Li2AgScBr6 (R3); ML-r²SCAN+rVV10 shifted to the HSE06 gap; n at 589 nm 2.0
Ag3CrO3N (Pmn21); ML-r²SCAN shifted to the HSE06 gap; n at 589 nm 3.0
RbCeZnSe3 (Cmcm); ML-r²SCAN+rVV10 shifted to the HSE06 gap; n at 589 nm 2.2
Po2SnS5 (Pbam); ML-r²SCAN shifted to the HSE06 gap; n at 589 nm 4.1
Lu2Cd2Ga4S11 (C2/m); ML-r²SCAN shifted to the HSE06 gap; n at 589 nm 2.5
BaAsO(IO3)5 (R-3c); ML-r²SCAN shifted to the HSE06 gap; n at 589 nm 2.1
Cs3Ca2Cl7 (I4/mmm); ML-r²SCAN+rVV10 shifted to the HSE06 gap; n at 589 nm 1.7
NiSb2V3(PO4)6 (P1); ML-r²SCAN+U shifted to the HSE06 gap; n at 589 nm 1.9
C14H11FBr2OS (P1); ML-r²SCAN+rVV10 shifted to the HSE06 gap; n at 589 nm 1.9
LaSnS3 (C2/m); ML-r²SCAN+rVV10 shifted to the HSE06 gap; n at 589 nm 3.3
Ba8CaNi7F32 (P1); ML-r²SCAN+U shifted to the HSE06 gap; n at 589 nm 1.6
C15H16V4O4 (C2221); ML-r²SCAN+rVV10 shifted to the HSE06 gap; n at 589 nm 2.2